Surrogate-model predictions

hexagonal YbSi2(10-11)/orthorhombic NiB(111) junction
functional: ML-estimated r2SCAN+rVV10
work of separation W_sep: 2.39 J/m2

orthorhombic ZrGe(010)/cubic Li2S(111) junction
functional: ML-estimated r2SCAN+rVV10
remark: this method failed a lab check: work of separation
work of separation W_sep: 0.85 J/m2

La(111) on ZrSi(111) (FeB structure)
functional: ML-estimated r2SCAN+rVV10
remark: this method has passed no lab check, and failed one on pairs that react
work of separation W_sep: 2.35 J/m2

cubic Rh(110)/trigonal CaCd2P2(10-11) junction
functional: ML-estimated r2SCAN+rVV10
remark: this method failed a lab check: work of separation
work of separation W_sep: 2.9 J/m2